{"compound": "film of ZnS(110) [F-43m] on LaCrO3(100) [Pnma]", "method": "ML-r2SCAN+rVV10 with HSE06 band edges", "VBO (ZnS − LaCrO3) [eV]": 0.88}
{"compound": "film of NiFe2O4(100) [Imma] [spinel (110)] on InAs(110) [F-43m]", "method": "ML-r2SCAN+rVV10 with HSE06 band edges", "VBO (NiFe2O4 − InAs) [eV]": -1.13}
{"compound": "Fm-3m SnTe(111) on Pn-3m SiC2N4(100), fit 2", "method": "ML-r2SCAN+rVV10 with HSE06 band edges", "VBO (SnTe − SiC2N4) [eV]": 2.60}
{"compound": "film of FeAs2(101) [Pnnm] on BaO(100) [Fm-3m]", "method": "ML-r2SCAN+rVV10 with HSE06 band edges", "VBO (FeAs2 − BaO) [eV]": 1.52}
{"compound": "film of PdS2(001) [Pbca] on GaSb(110) [F-43m], coincidence cell 2", "method": "ML-r2SCAN+rVV10 with HSE06 band edges", "VBO (PdS2 − GaSb) [eV]": -0.49}
{"compound": "film of InGaO3(11-20) [P63/mmc] on SrV2O6(101) [Pnma], coincidence cell 2", "method": "ML-r2SCAN+rVV10 with HSE06 band edges", "VBO (InGaO3 − SrV2O6) [eV]": 0.59}
{"compound": "I-42d SiO2(100) on R-3m Ba3As2O8(01-12), fit 2", "method": "ML-r2SCAN+rVV10 with HSE06 band edges", "VBO (SiO2 − Ba3As2O8) [eV]": -1.46}
{"compound": "film of CdCN2(01-12) [R-3m] on CaZn2P2(0001) [P-3m1]", "method": "ML-r2SCAN+rVV10 with HSE06 band edges", "VBO (CdCN2 − CaZn2P2) [eV]": -1.45}